Rough figures, taken from calculations and perturbed at random

crystal & symmetry & case & method & remark & result \\
\hline
wurtzite AlN & P63mc & Be on Al's site next to Ca on Al's site & approximate HSE06 & the host may rearrange around Be_Al–Ca_Al(+2); the host may rearrange around Be_Al–Ca_Al(+1) & (+1/+2) defect level below the bottom of the conduction band 5.81 eV \\
wurtzite GaN & P63mc, #186 & pair made of an As-on-N substitution and the N self-interstitial (As_N–N_i) & approximate HSE06 & - & (0/+1) defect level below the bottom of the conduction band 1.06 eV \\
hexagonal La2O3 & - & pair made of a N-on-O substitution and an Y-on-La substitution (N_O–Y_La) & approximate HSE06 & - & (−1/0) defect level below the bottom of the conduction band 3.28 eV \\
cubic BAs & F-43m & As vacancy & approximate HSE06 & v_As(+1) can rearrange into a lower defect; v_As(0) can rearrange into a lower defect & (0/+1) defect level below the bottom of the conduction band 1.24 eV \\
cubic diamond (C) & - & N at a substitutional site (N_C) & approximate HSE06 & - & (−1/0) defect level below the bottom of the conduction band 0.74 eV \\
beta-Ga2O3 & - & pair made of a S-on-O substitution and a Ti-on-Ga substitution (S_O–Ti_Ga) & approximate HSE06 & - & (0/+1) defect level below the bottom of the conduction band 1.46 eV \\